Estimated by a model fitted to DFT

CsCl-type YAg(111) on cubic BaF₂(110) by ML-predicted r2SCAN+rVV10 (remark: this method failed a lab check: work of separation) => work of separation per unit area 1.1 J/m^2
Nb(110) on Ca-ended CaSnO3(010) (orthorhombic perovskite structure) by ML-predicted r2SCAN+rVV10 (remark: this method failed a lab check: a work of adhesion's change between two substrates) => interface separation energy 1.7 J/m^2
monoclinic LuTaO₄(010) on scheelite-type SrZnF₄(112) by ML-predicted r2SCAN+rVV10 => work of separation per unit area 1.5 J/m^2
hexagonal NbSi₂(101̄0) on α-CaF₂(110) by ML-predicted r2SCAN+rVV10 (remark: this method failed a lab check: work of separation) => work of separation per unit area 1 J/m^2
orthorhombic Cu₂SnTe₃(101) on scheelite-type CaZnF₄(112) by ML-predicted r2SCAN+rVV10 (remark: this method failed a lab check: work of separation) => work of separation per unit area 0.4 J/m^2
rhombohedral Pt₃Te₄(0001) on hexagonal MoC(101̄0) by ML-predicted r2SCAN+rVV10 => work of separation per unit area 1.1 J/m^2
orthorhombic MgB₄(001) on orthorhombic BaCu₂S₂(001) by ML-predicted r2SCAN+rVV10 => work of separation per unit area 2.2 J/m^2
fluorite-type PtIn₂(110) on hexagonal Zn(0001) by ML-predicted r2SCAN+rVV10 => work of separation per unit area 1.5 J/m^2
MgCu2-type YNi₂(110) on TaN(101̄1) (P6̄2m) by ML-predicted r2SCAN+rVV10 => work of separation per unit area 3.7 J/m^2
cubic YPt₃(111) on cubic SrCl₂(111) by ML-predicted r2SCAN+rVV10 (remark: this method failed a lab check: work of separation) => work of separation per unit area 0.5 J/m^2
P63/mmc Ru(10-11) on P63/mmc Ta2GaC(0001) by ML-predicted r2SCAN+rVV10 => work of separation per unit area 6 J/m^2
I4/mcm Ta2Si(101) on I4/mmm Th2N2Te(102) by ML-predicted r2SCAN+rVV10 (remark: this method failed a lab check: work of separation) => work of separation per unit area 1.7 J/m^2